Surrogate-model predictions

| crystal | symmetry | case | theory | remark | result |
|---|---|---|---|---|---|
| rhombohedral perovskite LaAlO₃ | - | complex formed by a zirconium substitutional on aluminum and a calcium substitutional on lanthanum | surrogate HSE06 | - | association energy (positive means attraction) for neutral pair from neutral constituents 5.34 eV |
| AlN (aluminum nitride) | - | complex formed by an iron substitutional on aluminum and a chlorine substitutional on nitrogen | surrogate HSE06 | - | association energy (positive means attraction) for Fermi energy at the conduction band edge 1.07 eV |
| BeO | P63mc | La migration by the vacancy mechanism, wurtzite, on Be's site, paired with a vacancy of Be, charge -1 | ML-estimated r2SCAN | - | migration barrier 2.74 eV |
| ZnTe (zinc telluride) | - | migration of the cobalt interstitial, net charge 0 | ML-r2SCAN | - | migration barrier 0.25 eV |
| 4H-SiC | - | complex formed by a beryllium substitutional on carbon and an arsenic substitutional on silicon | surrogate HSE06 | - | association energy (positive means attraction) for Fermi energy at mid-gap 1.91 eV |
| rutile TiO2 | P42/mnm | As on O's site next to Zr on Ti's site | estimated HSE06 | shallow levels aren't counted | E(7+/5+) - E_VBM 1.05 eV |
| HfO2 | Pca21 | Li on Hf's site next to interstitial K | surrogate HSE06 | - | association energy (positive means attraction) for Li_Hf′ + Kᵢ• ⇌ (Li_Hf–Kᵢ)× 1.36 eV |
| cuprite (Cu₂O) | - | complex formed by an indium substitutional on copper and a calcium substitutional on copper | estimated HSE06 | shallow levels aren't counted | E(2+/+) - E_VBM 0.65 eV |